Machine-learning estimates, not calculations

Calculations on the carbon vacancy next to a phosphorus-for-silicon substitution (VC–PSi) in 4H-SiC (space group P6<sub>3</sub>mc) with ML-DFT-HSE06 (remark: shallow levels aren't counted) yield a charge-state transition level (-1/0) referenced to the VBM of 2.29 eV.

With ML-estimated DFT-HSE06, we obtain for a zinc-for-silicon substitution next to a zinc-for-silicon substitution (ZnSi–ZnSi) in hafnon (HfSiO<sub>4</sub>) a complex binding energy (energy released on pairing) for neutral defects of 1.01 eV.

Calculations on C on O's site next to Mn on Hf's site in monoclinic HfO2 (space group P21/c) with ML-predicted DFT-HSE06 yield a complex binding energy (energy released on pairing) for C<sub>O</sub> (q = +1) + Mn<sub>Hf</sub> (q = -2) -> (C<sub>O</sub>-Mn<sub>Hf</sub>) (q = -1) of 1.86 eV.

With ML-DFT-HSE06, we obtain for a fluorine interstitial next to strontium at a substitutional site (F<sub>i</sub>–Sr<sub>C</sub>) in cubic C (space group Fd-3m) (remark: shallow levels aren't counted) a charge-state transition level (0/+1) under the CBM of 3.79 eV.

Calculations on a titanium-for-gallium substitution next to an arsenic-for-nitrogen substitution (TiGa–AsN) in hexagonal GaN with ML-predicted DFT-HSE06 yield a complex binding energy (energy released on pairing) for neutral defects of 0.29 eV.

Calculations on a potassium interstitial next to a fluorine-for-oxygen substitution (K<sub>i</sub>–F<sub>O</sub>) in rutile (TiO<sub>2</sub>) with ML-DFT-HSE06 (remark: shallow levels aren't counted) yield a charge-state transition level (+1/+2) under the CBM of 0.25 eV.

With ML-predicted DFT-HSE06, we obtain for a tungsten-for-aluminum substitution next to a boron-for-aluminum substitution (WAl–BAl) in alpha-Al<sub>2</sub>O<sub>3</sub> (space group R-3c) a complex binding energy (energy released on pairing) for neutral defects of 0.47 eV.

Calculations on diffusion of the Se<sub>N</sub>-V<sub>N</sub> complex in hexagonal AlN (space group P6<sub>3</sub>mc) (wurtzite, q=+2) with estimated DFT-r2SCAN yield a migration barrier of 4.83 eV.

Calculations on cobalt diffusing interstitially in monoclinic ZrO<sub>2</sub> (space group P2<sub>1</sub>/c) (monoclinic, q=+2) with surrogate DFT-r2SCAN yield a migration barrier of 3.15 eV.

Calculations on diffusion of the Ge<sub>Zn</sub>-V<sub>Zn</sub> complex in cubic ZnSe (space group F-43m) (zinc-blende, q=0) with ML-predicted DFT-r2SCAN yield a migration barrier of 1.72 eV.

Calculations on diffusion of the Te<sub>P</sub>-V<sub>P</sub> complex in cubic GaP (space group F-43m) (zinc-blende, q=-2) with surrogate DFT-r2SCAN yield a migration barrier of 3.32 eV.

With estimated DFT-HSE06, we obtain for an oxygen self-interstitial next to a nitrogen-for-oxygen substitution (O<sub>i</sub>–N<sub>O</sub>) in alpha-quartz SiO<sub>2</sub> a complex binding energy (energy released on pairing) for N<sub>O</sub> (q = -1) + O<sub>i</sub> (q = -2) -> (N<sub>O</sub>-O<sub>i</sub>) (q = -3) of -1.53 eV.

Calculations on gallium diffusing interstitially in cubic In<sub>2</sub>O<sub>3</sub> (space group Ia-3) (bixbyite, q=+3) with ML-DFT-r2SCAN yield a migration barrier of 1.05 eV.

With surrogate DFT-r2SCAN, we obtain for tantalum diffusing interstitially in trigonal La<sub>2</sub>O<sub>3</sub> (space group P-3m1) (hexagonal, q=+5) a migration barrier of 1.97 eV.

With surrogate DFT-HSE06, we obtain for a selenium-for-oxygen substitution next to an oxygen-on-gallium antisite defect (SeO–OGa) in monoclinic Ga<sub>2</sub>O<sub>3</sub> a complex binding energy (energy released on pairing) for O<sub>Ga</sub> (q = -2) + Se<sub>O</sub> (q = 0) -> (O<sub>Ga</sub>-Se<sub>O</sub>) (q = -2) of 1.94 eV.

With ML-predicted DFT-HSE06, we obtain for a manganese-for-molybdenum substitution next to an aluminum-for-molybdenum substitution (MnMo–AlMo) in 2H-MoS<sub>2</sub> a complex binding energy (energy released on pairing) for neutral defects of 0.83 eV.